ML estimates for possibly hypothetical materials (not first-principles results).

Calculations on Ba3Co4Ga4 (I-43m, #217) with ML-r²SCAN yield an Im ε_inter at ħω = 3 eV of 11.2.
Calculations on Sr3CaBiIr3O14 (P-62m, #189) with ML-r²SCAN yield a spin polarization at the Fermi level of -1 %.
Calculations on GaAl7Te12 (Pm, #6) (T/K = 300) with ML-r2SCAN+rVV10 yield a percentage contribution of four-phonon processes to the scattering of heat-carrying phonons of 11.1.
Calculations on Sc4RhAgAu2 (R-3m, #166) with ML-r²SCAN yield a ρλ product along the least favorable axis of 11.3 ×10⁻¹⁶ Ω m².
Calculations on AlF3(01−12) with an In(101) overlayer with ML-r2SCAN+rVV10 (remark: this method failed a lab check) yield a metal–substrate work of adhesion Wa (not exceeding 2σ_metal) of 0.253 J m⁻².
Calculations on SrZn2FeAu2 (Cmcm) with ML-r²SCAN yield a DOS at the Fermi level (SOC included) of 0.443 per eV per atom.
With ML-r2SCAN+rVV10, we obtain for BaBi2 (P21/m, #11) an Im ε_inter at ħω = 0.5 eV of 17.5.
With ML-r2SCAN+rVV10, we obtain for Sr2Ge2Se5 (Pnma) a single-crystal elastic constant C33 of 61 GPa.